Machine-learning estimates (not calculations)

ML-r2SCAN gives TiMg (#129) a widest phonon gap of 1 cm-1.
ML-r2SCAN predicts that BaLa2ScAl3Ag5 (#164) has a lowest plasma frequency of 2.2 eV.
ML-r2SCAN shifted to the HSE06 gap predicts that KLiCuH4 (#11) has an estimated onset above band gap of 0.17 eV.
ML-HSE06+SOC gives the Ga0.25Al0.75N/Mg0.1875Cd0.125Zn0.6875O interface on a (0001) ZnO substrate an estimated second layer's gap of 2.6 eV.
ML-r2SCAN+rVV10 shifted to the HSE06 gap gives CsNaTiO3 (#15) a direct absorption at 589 nm of 0 per μm.
ML-r2SCAN predicts that La3Au4Zn2 (#12) has a permittivity at 633 nm (ε1) of -11.
ML-r2SCAN gives InGa2Pd7O11 (P3) a states at the Fermi level of 0.17 per eV per atom.
ML-HSE06 predicts that the Ba2Sn3O8 (001) surface (#11) (from the bulk band edges) has an electron affinity of 1.3 eV.
ML-r2SCAN+rVV10 gives C8H17ClF2N3O2As (P-1) a distance to the next conduction band of 0.1 eV.
ML-r2SCAN predicts that Y6Ru5Zn (#166) has an interband ε2 (2 eV) of 12.
ML-r2SCAN+SOC predicts that C14H13N3La4S (#2) has a valence spin splitting of 0.0 meV.
ML-r2SCAN gives NaSbGeS4 (#82) an estimated least direct gap slope with log volume of 1.7 eV.